Estimates from a network trained on simulations for materials that may not exist (not simulated directly).

[ML-r2SCAN] Re [No. 194], dilute limit of Cu doping: heat of solution from its element = 0.74 eV